Estimated by a model fitted to DFT

Calculations on a hexagonal Hf(0001)/monoclinic Co2Al9(101) junction with ML-estimated r2SCAN+rVV10 yield a work of separation of 4 J/m².